Machine-learning estimates

Calculations on Mg on Li's site in LiBa2ReN4 (P21/m) with ML-r2SCAN with HSE06 band edges (remark: further charges may be stable) yield a transition level ε(+/0) measured from the VBM of 2.77 eV.
With ML-HSE, we obtain for O vacancy in Ba3ZrO5 (C2) (remark: further charges may be stable) a transition level ε(+/0) measured from the VBM of 3.97 eV.
Calculations on interstitial Li in Mg2Ti3O8 (P63mc) with ML-HSE (remark: further charges may be stable) yield a transition level ε(+/0) measured from the VBM of 3.90 eV.
Calculations on vanadium replacing magnesium in Mg1 O4 Se1 (Pnma) with ML-DD-RSH-CAM (remark: further charges may be stable) yield a transition level ε(+/0) measured from the VBM of 4.78 eV.
Calculations on the point defect Sb_Al in Ag2 Al1 Cs8 Ga1 Ge6 Sb6 (C2/c) with ML-r2SCAN+rVV10 with HSE06 band edges (remark: further charges may be stable) yield a transition level ε(+/0) measured from the VBM of 0.45 eV.
With ML-DD-RSH-CAM, we obtain for the point defect Si_Ga in Ag1 Ga1 Se2 (I4̄2d) (remark: further charges may be stable) a transition level ε(+/0) measured from the VBM of 1.86 eV.
With ML-HSE, we obtain for the point defect Cl_O in Bi1 O4 V1 (I4₁/amd) (remark: further charges may be stable) a transition level ε(+/0) measured from the VBM of 2.42 eV.
Calculations on the point defect Se_Cl in Br1 Cl3 Mg2 (R3̄m) with ML-r2SCAN+rVV10 with HSE06 band edges (remark: further charges may be stable) yield a transition level ε(+/0) measured from the VBM of 1.49 eV.
Calculations on the point defect Va_Ca in Ca1 O7 Pr2 Sc2 (Cmc2₁) with ML-r2SCAN+rVV10 with HSE06 band edges (remark: further charges may be stable; 4f levels left out) yield a transition level ε(+/0) measured from the VBM of 0.91 eV.
With ML-r2SCAN+rVV10 with HSE06 band edges, we obtain for the point defect Cl_Se in Se1 Sn1 (Pnma) (remark: further charges may be stable) a transition level ε(+/0) measured from the VBM of 0.98 eV.
Calculations on the point defect Sr_K in antiperovskite K₃OI with ML-r2SCAN+rVV10 with HSE06 band edges (remark: further charges may be stable) yield a transition level ε(+/0) measured from the VBM of 2.17 eV.
With ML-HSE, we obtain for the point defect Va_La in Hf1 La1 N1 O2 (Pnma) (remark: further charges may be stable) a transition level ε(+/0) measured from the VBM of 0.60 eV.
Calculations on the point defect Cl_Se in Cd2 Hg1 Se3 (Cc) with ML-r2SCAN+rVV10 with HSE06 band edges (remark: further charges may be stable) yield a transition level ε(+/0) measured from the VBM of 0.91 eV.
Calculations on the point defect Va_O in Ge1 O6 Te2 (P2₁/c) with ML-DD-RSH-CAM (remark: further charges may be stable) yield a transition level ε(+/0) measured from the VBM of 3.45 eV.
With ML-DD-RSH-CAM, we obtain for the point defect S_N in C₁₀H₁₈CuN₆S₂ (P1̄) (remark: further charges may be stable) a transition level ε(+/0) measured from the VBM of 2.62 eV.
With ML-DD-RSH-CAM, we obtain for Br on O's site in LiTaO2 (P63/mmc) (remark: further charges may be stable) a transition level ε(+/0) measured from the VBM of 2.29 eV.
With ML-HSE, we obtain for Re vacancy in Mg6ReO8 (Fm-3m) (remark: further charges may be stable) a transition level ε(+/0) measured from the VBM of 0.83 eV.
Calculations on the point defect Va_O in Ga1 O4 Pd2 Rb1 (P3̄m1) with ML-r2SCAN with HSE06 band edges (remark: further charges may be stable) yield a transition level ε(+/0) measured from the VBM of 0.77 eV.
With ML-DD-RSH-CAM, we obtain for the point defect Se_Mo in Mo1 S1 Se1 (P6̄m2) (remark: further charges may be stable) a transition level ε(+/0) measured from the VBM of 0.19 eV.
Calculations on Sb on Ge's site in Li2GaAlGe2 (P-4m2) with ML-HSE (remark: further charges may be stable) yield a transition level ε(+/0) measured from the VBM of 0.47 eV.
Calculations on vanadium replacing scandium in O2 S1 Sc1 Y1 (P2₁/m) with ML-DD-RSH-CAM (remark: further charges may be stable) yield a transition level ε(+/0) measured from the VBM of 1.32 eV.
With ML-HSE, we obtain for the point defect F_Se in As2 S2 Se1 (P2₁/c) (remark: further charges may be stable) a transition level ε(+/0) measured from the VBM of 1.13 eV.
With ML-HSE, we obtain for the point defect Siᵢ in Ge1 O2 Si2 (P4₂/mnm) (remark: further charges may be stable) a transition level ε(+/0) measured from the VBM of 1.10 eV.
With ML-HSE, we obtain for the point defect Y_Cd in Cd1 Lu1 P1 Se1 (R3m) (remark: further charges may be stable) a transition level ε(+/0) measured from the VBM of 1.85 eV.
With ML-HSE, we obtain for the point defect O_Lu in Lu4 O4 S1 Te1 (P1̄) (remark: further charges may be stable) a transition level ε(+/0) measured from the VBM of 0.14 eV.
Calculations on the point defect Va_O in In7 O12 Sc1 (R3) with ML-DD-RSH-CAM (remark: further charges may be stable) yield a transition level ε(+/0) measured from the VBM of 3.73 eV.
With ML-r2SCAN with HSE06 band edges, we obtain for the point defect Va_Ba in Ba1 Cu1 S2 Te1 Y1 (Cmcm) (remark: further charges may be stable) a transition level ε(+/0) measured from the VBM of 0.01 eV.
Calculations on the point defect Hᵢ in Sc3 Se6 Y1 (P2₁/m) with ML-r2SCAN with HSE06 band edges (remark: further charges may be stable) yield a transition level ε(+/0) measured from the VBM of 1.09 eV.
With ML-r2SCAN with HSE06 band edges, we obtain for the point defect Ho_Ca in B1 Ca2 Fe1 O4 (P3̄m1) (remark: further charges may be stable; 4f levels left out) a transition level ε(+/0) measured from the VBM of 1.95 eV.
Calculations on the point defect Hᵢ in Cu1 Hf1 In1 S4 (Imma) with ML-HSE (remark: further charges may be stable) yield a transition level ε(+/0) measured from the VBM of 1.21 eV.
With ML-HSE, we obtain for the point defect Zn_Cu in Cu2 Ge1 S4 Zn1 (I4̄) (remark: further charges may be stable) a transition level ε(+/0) measured from the VBM of 1.82 eV.
With ML-HSE, we obtain for the point defect Va_N in Hf1 N4 Zr2 (P6₃/mmc) (remark: further charges may be stable) a transition level ε(+/0) measured from the VBM of 1.47 eV.